Estimates for ideal, clean interfaces

orthorhombic BiTi8O7(010)/fcc Pd(100) interface by ML-predicted r²SCAN+rVV10 => work of separation 3.3 J/m²
rhombohedral GeSb2Te4(0001)/cubic GaSb(111)A interface by ML-predicted r²SCAN+rVV10 => work of separation 0.4 J/m²
Bi(0001) on a V2C(111) substrate by ML-predicted r²SCAN+rVV10 (remark: this method has passed no lab check, and failed one on pairs that react) => work of separation 1.7 J/m²
hexagonal Hf5Al3N(10-10)/cubic ScAl3(110) interface by ML-predicted r²SCAN+rVV10 => work of separation 2.5 J/m²
tetragonal Ba2OTe(001)/monoclinic HfSe3(10-1) interface by ML-predicted r²SCAN+rVV10 => work of separation 0.4 J/m²
cubic KMgF3(100)/orthorhombic SiSe2(110) interface by ML-predicted r²SCAN+rVV10 => work of separation 0.2 J/m²
I4/mcm Ta2Ni(110) on P21/c Ba2Bi2O5(10-1) by ML-predicted r²SCAN+rVV10 (remark: this method failed a lab check: work of separation) => work of separation 3.4 J/m²
tetragonal TeO2(110)/rhombohedral NaHoS2(0001) interface by ML-predicted r²SCAN+rVV10 => work of separation 0.9 J/m²
tetragonal YSi2(001)/monoclinic Ga2Se3(010) interface by ML-predicted r²SCAN+rVV10 (remark: this method failed a lab check: work of separation) => work of separation 0.6 J/m²
hexagonal Sc5Si3(10-10)/rhombohedral KLaO2(10-14) interface by ML-predicted r²SCAN+rVV10 (remark: this method failed a lab check: work of separation) => work of separation 1.2 J/m²
C40 NbGe2(0001)/tetragonal Hf3Si2(100) interface by ML-predicted r²SCAN+rVV10 => work of separation 3.3 J/m²
rhombohedral LiPb(11-20)/orthorhombic FeSe2(101) interface by ML-predicted r²SCAN+rVV10 (remark: this method failed a lab check: work of separation) => work of separation 0.8 J/m²
cementite-type Cr3C(010)/trigonal Ge2As2Te5(0001) interface by ML-predicted r²SCAN+rVV10 (remark: this method failed a lab check: work of separation) => work of separation 2.6 J/m²
tetragonal CoPt(001)/monoclinic Co2Al9(001) interface by ML-predicted r²SCAN+rVV10 => work of separation 4.6 J/m²
P-3m1 Ti2O(0001) on P63/mmc PdTe(0001) by ML-predicted r²SCAN+rVV10 => work of separation 3.9 J/m²
cubic TiN(100)/orthorhombic ScSi(010) interface by ML-predicted r²SCAN+rVV10 => work of separation 1.5 J/m²
bcc Ta(110)/tetragonal MnGa(001) interface by ML-predicted r²SCAN+rVV10 => work of separation 4.7 J/m²
P42/mnm Ti2N(110) on Pbcn W2C(101) by ML-predicted r²SCAN+rVV10 => work of separation 6.4 J/m²
rhombohedral Bi3Se4(0001)/L12 HfIr3(111) interface by ML-predicted r²SCAN+rVV10 => work of separation 2.2 J/m²
hexagonal Ru(10-10)/cubic ScF3(110) interface by ML-predicted r²SCAN+rVV10 (remark: this method failed a lab check: work of separation) => work of separation 0.7 J/m²
hexagonal Mg(0001)/orthorhombic BaAg2(011) interface by ML-predicted r²SCAN+rVV10 => work of separation 1.1 J/m²
I4/mmm HfH2(101) on I4/mmm K2MgH4(001) by ML-predicted r²SCAN+rVV10 (remark: this method failed a lab check: work of separation) => work of separation 0.6 J/m²
Pd(111) on an α-silicon nitride-type Si3N4(0001) substrate by ML-predicted r²SCAN+rVV10 (remark: this method failed its lab check) => work of separation 2 J/m²
bcc Cr(100)/rhombohedral NiS(11-20) interface by ML-predicted r²SCAN+rVV10 => work of separation 3.7 J/m²